Crystal & Symmetry & System & Functional & Remark & Result \\
\hline
HfS₂ monolayer in contact with TiC(100) & - & - & ML-r2SCAN+rVV10 & - & unrelaxed separation energy per unit area 0.53 J/m^2 \\
non-crystalline 65MgO·25SrO·10SiO₂ & - & - & an ML model of a learned potential & - & volumetric mass density 3.42 g/cm3 \\
GeNb₄SiSn₂ & P2/c & - & ML-r²SCAN & - & modulus of elasticity in shear 75 GPa \\
non-crystalline Ga₂₆Ge₃₄Te₄₀ & - & - & ML-r2SCAN+D3 & a learned potential made the glass & estimated gap without tail states 1.24 eV \\
Ga2SiTe5 & C2/c & (001) surface & ML-r²SCAN & - & E_vac − E_VBM 5.27 eV \\
CoPt₅Rh₆ & Immm & (001) facet & ML-RPBE & - & DFT (RPBE) adsorption energy for N* -0.02 eV \\
NiB contact to GaSb(100) & - & - & ML-r²SCAN & - & specific interfacial energy 0.78 J/m^2 \\
non-crystalline Sc₃₇In₂₉Ge₇Se₂₇ & - & - & ML-r2SCAN with HSE06's shift & a learned potential made the glass; this method failed a lab check & estimated optical gap E_opt from Tauc extrapolation 1.69 eV \\
K₃LiRh₂ & Pmn2₁ & - & ML-HSE06 & - & estimated E_gap 0.33 eV \\
Cd₀.₈₁₂₅Hg₀.₁₈₇₅S/Ga₀.₆₈₇₅Al₀.₃₁₂₅As heterojunction on a (001) ZnTe substrate & - & - & ML-HSE06 + spin-orbit coupling & this method failed a lab check & conduction band lineup (Al₀.₃₁₂₅Ga₀.₆₈₇₅As measured from Hg₀.₁₈₇₅Cd₀.₈₁₂₅S) 0.48 eV \\
MgNbPd₆ & Fm3̄m & - & ML-r²SCAN & - & modulus of elasticity in shear 79 GPa \\
O₅Sc₂Si & C2/c & - & ML-r²SCAN & - & electronic dielectric constant 3.55 \\